Neither calculated nor measured, every value below is a machine-learned model's estimate of what the named method would find. Some random noise has been added.

The entry for a pair of adjacent defects in GaN (P63mc) comprising the B-on-Ga substitution and Pd on the Ga sublattice records the estimated HSE06 binding energy (neutral pair relative to its separate neutral parts, positive if bound) as 1.3 eV.
Next is a single Nb interstitial where Pt3Si meets SiGe(110) (remark: an idealized interface), where estimated r2SCAN puts the segregation energy at -2.3 eV.
Checked the estimated HSE06 sequential binding energy (energy with which the preformed neutral cluster holds one further neutral interstitial) for silicon containing the Nb interstitial attached to the Bi3V complex and got 1.3 eV.
For the association energy (energy released on pairing, with all species neutral) for substitutional Re on the Ge site and interstitial Pd in adjacent positions in the SiGe, ordered as zinc blende (the real alloy is random) lattice, the estimated HSE06 value is 1.5 eV.
